AlAuPt6Se6 (P-43m) by ML-r2SCAN+rVV10 → energy of formation -0.33 eV per atom
Zr2CuPt (Amm2) by ML-DFT-r2SCAN → energy of formation -0.66 eV per atom
Sr11MnV24O72 (Pm) by ML-DFT-r2SCAN → energy of formation -2.80 eV per atom
BeHg3S8Zn4 (C2/m) by ML-DFT-r2SCAN → energy of formation -0.66 eV per atom
CHF3 (R3m) by ML-DFT-r2SCAN → energy of formation -1.50 eV per atom
PdPtZnAl (F-43m) by ML-DFT-r2SCAN → energy of formation -0.80 eV per atom
CoCuNiS4Te (Cm) by ML-r2SCAN+rVV10 → energy of formation -0.31 eV per atom
BaNi3Sr (P3m1) by ML-DFT-r2SCAN → energy of formation -0.01 eV per atom